Machine-learning estimates, not calculations

According to ML-HSE06, Br_S bound to a nearest-neighbour S vacancy with charge +3 in ZnS (F-43m) (zinc-blende) has a kinetic barrier to long-range diffusion of 1.71 eV.
According to ML-predicted r2SCAN, vacancy-mediated scandium diffusion in BeO (P63mc) (wurtzite, on Be's site, paired with a vacancy of Be, charge -1) has a migration energy of 2.33 eV.
At the estimated r2SCAN level, S on C moving with a neighbouring V_C in the +1 charge state in SiC (3C) shows a kinetic barrier to long-range diffusion of 4.85 eV.
According to estimated HSE06, Mn on interstitial sites with charge +2 in CdTe (zinc-blende) has a kinetic barrier to long-range diffusion of 0.7 eV.
According to surrogate HSE06, Pd_int [0] in zinc-blende GaAs has a migration barrier of 0.34 eV.
According to ML-r2SCAN, As migration by the vacancy mechanism in Si (Fd-3m) (diamond-cubic, on Si's site, paired with a vacancy of Si, charge -2) has a migration energy of 1.18 eV.
According to ML-predicted r2SCAN, Pd(i) carrying total charge +1 in InGaAs2 (P-4m2) (ordered zinc-blende) has a migration barrier of 0.28 eV.
According to surrogate r2SCAN, interstitial Lu atoms carrying total charge +3 in AlN (P63mc) (wurtzite) has a migration barrier of 1.51 eV.
At the surrogate HSE06 level, migration of interstitial hydrogen in GeO2 (P42/mnm) (rutile, charge -1) shows a migration enthalpy of 0.7 eV.
According to surrogate r2SCAN, the Sr_B-V_B pair [+2] in zinc-blende BAs has a migration barrier of 3.65 eV.
At the ML-estimated HSE06 level, Cl_N with a neighbouring V_N [-1] in cubic BN shows a migration barrier of 7.34 eV.
According to ML-estimated HSE06, the Mo interstitial [+1] in tetragonal ZrO2 has an energy barrier for diffusion (excluding formation) of 2 eV.
At the ML-r2SCAN level, Cr(i)(+1) in α-quartz SiO2 shows a migration energy of 0.35 eV.
At the ML-predicted HSE06 level, Pd in interstitial configuration with charge 0 in ZrSiO4 (zircon-type) shows a migration enthalpy of 0.12 eV.
According to ML-r2SCAN, Mn_int carrying total charge 0 in Cu2O (cuprite) has an energy barrier for diffusion (excluding formation) of 0.5 eV.
At the ML-estimated HSE06 level, the Cl interstitial, q = -1 in MgO (Fm-3m) (rock-salt) shows a diffusion barrier of 1.39 eV.
According to ML-r2SCAN, interstitially diffusing N in the -3 charge state in polar orthorhombic HfO2 has a migration energy of 1.33 eV.
At the ML-predicted r2SCAN level, Al on interstitial sites in charge state 0 in Si2N2O (Cmc21) (orthorhombic) shows a hopping barrier for long-range diffusion of 1.16 eV.
At the ML-estimated r2SCAN level, interstitial N atoms in the -1 charge state in α-Al2O3 shows an activation energy for migration of 1.68 eV.
According to ML-estimated r2SCAN, iron hopping via vacancies in TiO2 (I41/amd) (anatase, on Ti's site, paired with a vacancy of Ti, charge 0) has a long-range migration barrier of 2.38 eV.
At the ML-predicted r2SCAN level, the -2 state of the Mo_Ca-V_Ca pair in CaF2 (Fm-3m) (fluorite-type) shows a migration enthalpy of 2.33 eV.
According to ML-estimated r2SCAN, Ru_int(+4) in Y3Al5O12 (garnet) has a migration barrier of 1.47 eV.
According to ML-predicted r2SCAN, the P interstitial in the +3 charge state in hafnon, HfSiO4 has a diffusion barrier of 1.74 eV.
At the surrogate r2SCAN level, the +4 state of Ti atom at an interstitial site in wurtzite ZnO shows a migration barrier of 1.42 eV.